Estimated by a model fitted to DFT

ferroelectric orthorhombic hafnium dioxide, Hf-Mn pair (Hf$_{i}$–Mn$_{i}$)
functional: estimated DFT-HSE06
remark: shallow levels aren't counted
transition level above valence band (+5/+4): 3.01 eV